1. ZnS<sub>0.25</sub>Se<sub>0.5</sub>Te<sub>0.25</sub>/In<sub>0.1875</sub>Al<sub>0.25</sub>Ga<sub>0.5625</sub>As interface on a (001) GaAs substrate: ML-HSE06 + spin-orbit coupling (remark: this method failed a lab check) E<sub>v</sub>(ZnS<sub>0.25</sub>Se<sub>0.5</sub>Te<sub>0.25</sub>) - E<sub>v</sub>(In<sub>0.1875</sub>Al<sub>0.25</sub>Ga<sub>0.5625</sub>As) -0.5 eV
2. (110)-oriented Be<sub>2</sub>Ni<sub>2</sub>Ho surface (C2/c, monoclinic): ML-RPBE RPBE-calculated adsorption energy E<sub>ads</sub> for NH<sub>2</sub> -1.0 eV
3. SnTlRh<sub>3</sub>S<sub>2</sub> (Pc, monoclinic): ML-r2SCAN+rVV10 compression modulus 114 GPa
4. rubidium niobate (C2/m, monoclinic), manganese incorporated on the niobium sublattice: ML-HSE (remark: further charges may be stable) acceptor ionization energy (0/-) 1.5 eV
5. K2SnBr4 (P21212), (102) surface: ML-r2SCAN+rVV10 ionization potential 5.5 eV
6. Ba3SrCe3ThN8 (R-3m): ML-r2SCAN+rVV10 direction-averaged coefficient of linear thermal expansion (CLTE) at room temperature 11 ×10⁻⁶ K⁻¹
7. iron (Fm-3m, cubic), dilute-limit Nb incorporation: ML-r²SCAN enthalpy of dissolution of the solute from its elemental form 0.2 eV
8. (31-1)-oriented MoTi<sub>5</sub>C<sub>6</sub> surface (C2/m, monoclinic): ML-r²SCAN work function 4.0 eV
9. (013)-oriented V<sub>2</sub>HfC<sub>2</sub> surface (Immm, orthorhombic): ML-r²SCAN surface energy per unit area 2.5 J m-2
10. Si<sub>3</sub>Ni<sub>5</sub>Ge<sub>3</sub>Mo<sub>5</sub> (I4/mcm, tetragonal), molybdenum vacancy migration, path: the easiest: ML-r2SCAN on a learned potential's paths diffusion energy barrier 2.9 eV
11. C<sub>6</sub>H<sub>11</sub>Ge<sub>2</sub>O<sub>4</sub>P (P-1, triclinic): ML-r2SCAN+rVV10 average electron effective mass 2.3 mₑ
12. MoSi<sub>2</sub> (110) contact to single-layer InSe: ML-r2SCAN+rVV10 with HSE06 band edges (remark: this method failed a lab check) n-type barrier height 0.2 eV